Machine-learning estimates, not calculations

V₃B₂(201)/Al(100) stack by ML-estimated r2SCAN+rVV10 -> work of separation 3.68 J/m²
Imm2 Cu2SnTe3(101) on R-3m CaUO4(01-12) by ML-estimated r2SCAN+rVV10 (remark: this method failed a lab check: work of separation) -> work of separation 0.73 J/m²
HfPdSn(110)/SrCl₂(110) stack by ML-estimated r2SCAN+rVV10 -> work of separation 0.73 J/m²
P-3m1 Zr5Te6(10-10) on Pnma PtGe(011) by ML-estimated r2SCAN+rVV10 -> work of separation 1.15 J/m²
I4/mcm W2B(101) on I41/amd YSi2(001) by ML-estimated r2SCAN+rVV10 -> work of separation 4.23 J/m²
Ti₃Ge(110)/Cr(100) stack by ML-estimated r2SCAN+rVV10 -> work of separation 2.85 J/m²
TmIn₃(100)/ErMg(110) stack by ML-estimated r2SCAN+rVV10 -> work of separation 2.2 J/m²
BaF₂(111)/SiC(110) [F-43m] stack by ML-estimated r2SCAN+rVV10 -> work of separation 1.17 J/m²
Pr(0001)/perovskite CaSnO₃(100) stack by ML-estimated r2SCAN+rVV10 (remark: this method failed a lab check: work of separation) -> work of separation 2.88 J/m²
I4/mmm WSi2(001) on Fm-3m LiF(100) by ML-estimated r2SCAN+rVV10 (remark: this method failed a lab check: work of separation) -> work of separation 0.19 J/m²
Bi₂Te₂Se(0001)/rhombohedral Ga₂O₃(0001) stack by ML-estimated r2SCAN+rVV10 -> work of separation 0.38 J/m²
Ru(0001) bonded to MnP-structured NiSi(111) by ML-estimated r2SCAN+rVV10 (remark: this method has passed no lab check, and failed one on pairs that react) -> work of separation 4.68 J/m²
Ir(110)/Zr₃Te(110) stack by ML-estimated r2SCAN+rVV10 -> work of separation 6.72 J/m²
P6/mmm YSi2(11-20) on P-1 CaGe2O5(010) by ML-estimated r2SCAN+rVV10 (remark: this method failed a lab check: work of separation) -> work of separation 0.75 J/m²
Fm-3m Ir2P(110) on P4/mmm CoPt(001) by ML-estimated r2SCAN+rVV10 -> work of separation 4.52 J/m²
Pd(100)/Sb₂Te₃(0001) stack by ML-estimated r2SCAN+rVV10 (remark: this method failed a lab check: work of separation) -> work of separation 1.79 J/m²